Surrogate-model predictions

## In2O3 [Ia-3], Co on interstitial sites in charge state +1, bixbyite
ML-r2SCAN results
migration barrier: 0.85 eV

## α-Al2O3, Sn on the Al site beside a N_O substitution
ML-estimated HSE06 results
remark: shallow levels aren't counted
+4/+2 thermodynamic level (from VBM): 0.52 eV

## bulk hexagonal BN, Ca on B's site next to Lu on B's site
ML-predicted HSE06 results
remark: shallow levels aren't counted
distance of the 0/-1 level below the conduction band: 2.96 eV

## BeO [P63mc], As migration by the interstitial mechanism, wurtzite, charge +1
ML-predicted HSE06 results
diffusion barrier: 1.28 eV

## diamond, As_C-F_C complex
estimated HSE06 results
energy released by the reaction As_C(+1) + F_C(+2) → As_C–F_C(+3): -0.47 eV

## zinc-blende SiGe [F-43m], nearest-neighbor pair of interstitial Cr and P on the Ge site, an ordered alloy
ML-predicted HSE06 results
E_B (neutral): 0.4 eV

## beta-Si3N4 [P63/m], complex of a Ga_Si substitution and tin replacing a silicon atom
estimated HSE06 results
binding energy (positive if they attract) (Ga_Si(0) + Sn_Si(0) → Ga_Si–Sn_Si(0)): 0.01 eV

## 4H-SiC, beryllium on the silicon site next to interstitial chromium
ML-predicted HSE06 results
remark: shallow levels aren't counted
ε(+1/0) referenced to the valence band edge: 0.53 eV

## 2H-AlN, Ti replacing an Al atom next to interstitial H
estimated HSE06 results
binding energy of the pair in charge state 0: 1.43 eV

## rock-salt MgO, V_O defect immediately neighbouring the Re-on-Mg substitution
ML-estimated HSE06 results
energy gain upon Re_Mg(+3) + v_O(+2) → Re_Mg–v_O(+5): -2.58 eV

## ferroelectric orthorhombic HfO2, Re on the Hf sublattice and a single Cr interstitial side by side
ML-predicted HSE06 results
energy lowering upon pairing, Re_Hf(-3) + Cr_i(-1) → Re_Hf–Cr_i(-4): 1.03 eV

## rhombohedral LaAlO3, Si atom occupying an O site paired with a Zn_Al substitution
estimated HSE06 results
binding energy of the pair in charge state +5: 1.96 eV

## ZrO2, substitutional C on the O sublattice diffusing with a O vacancy, q = 0, tetragonal
estimated r2SCAN results
hopping barrier for long-range diffusion: 1.52 eV

## cubic Y2O3, complex of As replacing an O atom and Sn at an Y site
ML-estimated HSE06 results
binding energy of the +6 complex: -0.61 eV

## MoS2 [P63/mmc], He atom at an interstitial site carrying total charge +2, bulk 2H
ML-r2SCAN results
rate-limiting migration barrier: 0.88 eV

## zinc-blende GaAs [F-43m], interstitial Li directly beside P at a site normally held by Ga
estimated HSE06 results
stabilization energy of the pair in P_Ga(0) + Li_i(+1) + 2 e⁻ → P_Ga–Li_i(-1): 0.44 eV

## wurtzite GaN, copper replacing a gallium atom paired with an extra, interstitial carbon atom
ML-estimated HSE06 results
remark: shallow levels aren't counted
transition level above valence band (-1/-2): 3.09 eV

## hexagonal La<sub>2</sub>O<sub>3</sub>, defect pair of vanadium in an interstitial position and Li in an interstitial position
ML-predicted HSE06 results
complex binding energy (energy released on pairing) for Fermi level at the conduction band minimum: 0.25 eV

## litharge-type SnO, Be_Sn-V_Sn pair
ML-HSE06 results
binding energy with the Fermi level at the valence band's top: 0.46 eV

## HfSiO4 [I41/amd], Ga_Si-Lu_Si complex
surrogate HSE06 results
binding energy (positive if they attract) (Ga_Si(0) + Lu_Si(0) → Ga_Si–Lu_Si(0)): 0.51 eV

## β-Ga2O3, -4 state of Ba substituting Ga and migrating via a Ga vacancy
surrogate r2SCAN results
kinetic barrier to long-range diffusion: 2.39 eV

## CaF2 [Fm-3m], complex of Ba in place of one Ca atom and a Na_i interstitial
ML-estimated HSE06 results
binding energy of the neutral pair: 0.24 eV

## zinc-blende ZnTe, diffusing I interstitials [-1]
ML-estimated r2SCAN results
rate-limiting migration barrier: 1.04 eV

## 2H-WSe2, Mo_W-C_i complex
ML-estimated HSE06 results
remark: shallow levels aren't counted
E(0/-1) − E_VBM: 1.42 eV